LiCsSn2F10·2H2O [C2/m], (110) surface / ML-r2SCAN / ionization energy: 8.68 eV
Zn5CN2 [C222], (0 1 0) face / ML-r²SCAN+rVV10 / surface energy: 0.90 J/m2
K3Mo2O8 [C2/m] / ML-HSE06 / shear modulus: 12.9 GPa
Zn2Ni3P12Pt [P-1] / ML-r²SCAN+rVV10 / estimated band gap: 0.00 eV
Cs2UW3O12 [P2/m] / ML-r²SCAN+U / energy of formation: -2.56 eV/atom
HgMg2Se3 [I4/mmm] / ML-r²SCAN+rVV10 / bulk modulus: 66 GPa
Mg6Ti3ZnIn13Ni12 [P4/m] / ML-PBEsol / bulk modulus: 103 GPa
β-Ga2O3(001) covered by YPt2 / ML-r²SCAN with HSE06 band edges (remark: this method failed a lab check) / electron barrier: 0.11 eV
Zn4TeSe3 [P-43m], Zn vacancy diffusion, ion charge: 2, path: the easiest / ML-HSE06 on a learned potential's paths / migration barrier: 1.12 eV
Th3Zr3W2N12 [Cmc21] / ML-HSE06 / estimated band gap: 2.33 eV
AuAsF6 [Ia-3] / ML-r2SCAN / electronic permittivity: 2.54
K10TaOsO12 [C2/m] / ML-r²SCAN+rVV10 / energy of formation: -1.85 eV/atom
SiGe(110) covered by WRh3 / ML-r²SCAN with HSE06 band edges (remark: this method failed a lab check) / electron barrier: 0.76 eV
monolayer Bi2Se3 on Ir(110) / ML-r²SCAN+rVV10 / unrelaxed work of separation: 3.36 J/m²
Sr4SbAsO [I4mm], N at the As position (NAs), growth conditions most conducive to defect formation / ML-r²SCAN+rVV10 with HSE06 band edges (remark: further charges may be stable) / formation energy with Fermi level in mid gap: 1.74 eV
Hf2ZrC2 [R-3m] / ML-r2SCAN / plasma frequency: 3.56 eV
Sr0.5Pb0.5Zr0.5Hf0.5O3/PbHf0.5Sn0.5O3 interface, pseudomorphic on K0.5Ag0.5TaO3(001) / an ML model of a dielectric-dependent hybrid + SOC (remark: this method failed a lab check) / hole barrier from the first layer into the second: 0.30 eV
YMoN3 [C2/c], absolute temperature 300 K / ML-r2SCAN / isotopically pure lattice thermal conductivity: 6.1 W/(m K)
Al8W4S15O5 [P-6m2] / ML-r2SCAN / hole mass: 1.18 m_e
LaZn2Ga5 [Cm], (1 3 1) face / ML-r2SCAN / work function: 4.05 eV
BaMoO3(111) [Pm-3m]/MgO(100) [Fm-3m] interface / ML-r²SCAN+rVV10 with HSE06 band edges (remark: this method failed a lab check) / electron barrier: 2.78 eV
As15Ge21Se64 glass / ML-r²SCAN+rVV10 (remark: a learned potential made the glass) / Young's modulus: 14.5 GPa
UMnAl [Imma] / ML-r2SCAN / energy of formation: -0.21 eV/atom
amorphous Sb18Si6Te76 / ML-r²SCAN+D3 (remark: a learned potential made the glass) / estimated gap without tail states: 0.92 eV